Learned estimates of DFT results for real and hypothetical materials

R-3m TlBiTe2(10-14) on Fm-3m HgF2(110) / ML-r²SCAN+rVV10 (remark: this method failed a lab check) / work of separation 1.18 J/m²
cubic NdTe (100) deposited on trigonal SiO2 (10-10) / ML-r²SCAN+rVV10 (remark: this method failed a lab check) / work of separation 1.97 J/m²
I4/mmm Th2N2Te(103) on Pm-3m BaSnO3(110) / ML-r²SCAN+rVV10 (remark: this method failed a lab check) / work of separation 1.65 J/m²
F-43m InAs(110) on P-3m1 TiS2(0001) / ML-r²SCAN+rVV10 (remark: this method failed a lab check) / work of separation 0.31 J/m²
cubic TbMg (110) deposited on triclinic In4Sn3O12 (001) / ML-r²SCAN+rVV10 (remark: this method failed a lab check) / work of separation 4.41 J/m²
R-3m PtCoO2(0001) on P-3m1 La2O3(01-11) / ML-r²SCAN+rVV10 (remark: this method failed a lab check) / work of separation 2.37 J/m²
orthorhombic NiSb2 (110) deposited on HfO2 (110) [Pca2_1], fit 2 / ML-r²SCAN+rVV10 (remark: this method failed a lab check) / work of separation 0.91 J/m²
cubic K3OI (110) deposited on tetragonal PtS (100) / ML-r²SCAN+rVV10 (remark: this method failed a lab check) / work of separation 1.08 J/m²